Machine-learning estimates, not calculations

Crystal & Functional & Remark & Work of separation W_sep [J/m²] \\
\hline
P21/c Co2Al9(001) on F-43m GaN(100) & estimated r2SCAN+rVV10 & this method failed a lab check: work of separation & 4.2 \\
Fm-3m Rh(100) on P6222 NbSi2(0001) & estimated r2SCAN+rVV10 & - & 5.3 \\